Surrogate-model predictions

## Fd-3m LaPt2(100) on P63mc InN(10-10)
ML-predicted r2SCAN+rVV10 results
remark: this method failed a lab check: work of separation
work per unit area to separate the interface into two free surfaces: 2.91 J m-2

## orthorhombic RuP2 (010) on SiO2 (101) (P4_12_12)
ML-predicted r2SCAN+rVV10 results
work per unit area to separate the interface into two free surfaces: 1.69 J m-2

## P21/c Co2Al9(011) on P6/mmm YCu5(10-10)
ML-predicted r2SCAN+rVV10 results
work per unit area to separate the interface into two free surfaces: 2.92 J m-2

## fcc Co (100) on tetragonal Sr4P2O (001)
ML-predicted r2SCAN+rVV10 results
remark: this method failed a lab check: work of separation
work per unit area to separate the interface into two free surfaces: 1.46 J m-2

## orthorhombic Y3TaO7 (010) on orthorhombic BiVO4 (010)
ML-predicted r2SCAN+rVV10 results
work per unit area to separate the interface into two free surfaces: 1.28 J m-2

## cubic CoSi2 (110) on monoclinic Ni3Sn4 (001)
ML-predicted r2SCAN+rVV10 results
work per unit area to separate the interface into two free surfaces: 2.66 J m-2

## hexagonal NbAu2 (10-11) on cubic OsSi (100)
ML-predicted r2SCAN+rVV10 results
remark: this method failed a lab check: work of separation
work per unit area to separate the interface into two free surfaces: 4.02 J m-2

## cubic RbCaF3 (100) on orthorhombic La3TaO7 (110)
ML-predicted r2SCAN+rVV10 results
work per unit area to separate the interface into two free surfaces: 0.72 J m-2

## C2/m CuAl(001) on P-62m SrP(10-10)
ML-predicted r2SCAN+rVV10 results
remark: this method failed a lab check: work of separation
work per unit area to separate the interface into two free surfaces: 1.72 J m-2

## tetragonal Nb3B2 (110) on cubic LaMg (110)
ML-predicted r2SCAN+rVV10 results
work per unit area to separate the interface into two free surfaces: 3.15 J m-2

## hexagonal MoTe2 (0001) on chalcopyrite AgInTe2 (110)
ML-predicted r2SCAN+rVV10 results
work per unit area to separate the interface into two free surfaces: 0.23 J m-2

## Cmcm ZrSi(001) on Pnma NiGe(011)
ML-predicted r2SCAN+rVV10 results
work per unit area to separate the interface into two free surfaces: 2.64 J m-2

## WC-type ZrTe (10-10) on orthorhombic Cd2GeAs4 (001)
ML-predicted r2SCAN+rVV10 results
remark: this method failed a lab check: work of separation
work per unit area to separate the interface into two free surfaces: 0.42 J m-2

## cubic Ba3SnO (100) on orthorhombic LaRh (010)
ML-predicted r2SCAN+rVV10 results
work per unit area to separate the interface into two free surfaces: 1.14 J m-2

## Ama2 Sr2GeSe4(010) on F-43m SiC(110)
ML-predicted r2SCAN+rVV10 results
work per unit area to separate the interface into two free surfaces: 0.91 J m-2

## rutile IrO2 (100) on cubic HfN (100)
ML-predicted r2SCAN+rVV10 results
work per unit area to separate the interface into two free surfaces: 4.33 J m-2

## tetragonal NbPd3 (101) on cubic BaF2 (111)
ML-predicted r2SCAN+rVV10 results
remark: this method failed a lab check: work of separation
work per unit area to separate the interface into two free surfaces: 1.11 J m-2

## I-42d CuInSe2(110) on Pnma LaScO3(001)
ML-predicted r2SCAN+rVV10 results
work per unit area to separate the interface into two free surfaces: 1.15 J m-2

## bcc Na (100) on rhombohedral RbLuSe2 (0001)
ML-predicted r2SCAN+rVV10 results
remark: this method failed a lab check: work of separation
work per unit area to separate the interface into two free surfaces: 0.47 J m-2

## Cmcm TaB(001) on P63mc BeO(10-10)
ML-predicted r2SCAN+rVV10 results
remark: this method failed a lab check: work of separation
work per unit area to separate the interface into two free surfaces: 2.47 J m-2

## MAX-phase Ti2AlN (0001) on rhombohedral Th3N4 (0001)
ML-predicted r2SCAN+rVV10 results
remark: this method failed a lab check: work of separation
work per unit area to separate the interface into two free surfaces: 3.63 J m-2